Neural-network predictions for known or invented materials (not calculations):

ML-HSE06 with spin–orbit coupling run on Ga₀.₇₅In₀.₂₅P–Al₀.₁₂₅Ga₀.₈₇₅As₀.₉₃₇₅P₀.₀₆₂₅ heterointerface on GaAs(001) (remark: this method failed a lab check) finished: electron barrier from the first layer into the second = -0.1 eV
ML-HSE06 with spin–orbit coupling run on GaSb₀.₀₆₂₅As₀.₉₃₇₅–In₀.₉₃₇₅Ga₀.₀₆₂₅As₀.₄₃₇₅P₀.₅₆₂₅ heterointerface on InP(001) (remark: this method failed a lab check) finished: electron barrier from the first layer into the second = -0.1 eV
ML-HSE06 with spin–orbit coupling run on Ga₀.₅₆₂₅In₀.₄₃₇₅As–In₀.₅Al₀.₅As₀.₂₅P₀.₇₅ heterointerface on InP(110) (remark: this method failed a lab check) finished: electron barrier from the first layer into the second = 0.7 eV
ML-HSE06 with spin–orbit coupling run on Al0.625Ga0.375N/In0.1875Al0.8125N on Al0.5625Ga0.4375N(0001) (remark: this method failed a lab check) finished: electron barrier from the first layer into the second = -0.5 eV
ML-HSE06 with spin–orbit coupling run on GaAs/In0.3125Al0.6875As on GaP0.125Sb0.875(001) (remark: this method failed a lab check) finished: electron barrier from the first layer into the second = 0.6 eV
ML-HSE06 with spin–orbit coupling run on ZnTe₀.₅₆₂₅Se₀.₄₃₇₅–In₀.₁₂₅Ga₀.₈₇₅As₀.₇₅Sb₀.₂₅ heterointerface on InP(001) (remark: this method failed a lab check) finished: electron barrier from the first layer into the second = -0.7 eV
ML-HSE06 with spin–orbit coupling run on Cd₀.₁₂₅Mg₀.₈₇₅S₀.₅Se₀.₅–Zn₀.₁₈₇₅Mg₀.₈₁₂₅S₀.₅₆₂₅Se₀.₄₃₇₅ heterointerface on Zn₀.₃₁₂₅Mg₀.₆₈₇₅Se(001) (remark: this method failed a lab check) finished: electron barrier from the first layer into the second = 0.1 eV
ML-HSE06 with spin–orbit coupling run on AlSb₀.₂₅P₀.₇₅–Ga₀.₁₈₇₅Al₀.₈₁₂₅As heterointerface on GaAs(110) (remark: this method failed a lab check) finished: electron barrier from the first layer into the second = 0.3 eV
ML-HSE06 with spin–orbit coupling run on GaSb/In0.4375Al0.5625As on AlAs0.25Sb0.75(110) (remark: this method failed a lab check) finished: electron barrier from the first layer into the second = -0.5 eV
ML-HSE06 with spin–orbit coupling run on In0.3125Al0.6875As0.1875P0.8125/In0.375Al0.625As on InP(001) (remark: this method failed a lab check) finished: electron barrier from the first layer into the second = 0.2 eV
ML-HSE06 with spin–orbit coupling run on Hg₀.₀₆₂₅Zn₀.₉₃₇₅S₀.₁₈₇₅Se₀.₈₁₂₅–Al₀.₉₃₇₅Ga₀.₀₆₂₅As₀.₀₆₂₅P₀.₉₃₇₅ heterointerface on Ge(110) (remark: this method failed a lab check) finished: electron barrier from the first layer into the second = 0.1 eV
ML-HSE06 with spin–orbit coupling run on Al₀.₃₇₅In₀.₆₂₅As–CdTe₀.₆₈₇₅S₀.₃₁₂₅ heterointerface on Zn₀.₄₃₇₅Mg₀.₅₆₂₅Te(110) (remark: this method failed a lab check) finished: electron barrier from the first layer into the second = 0.5 eV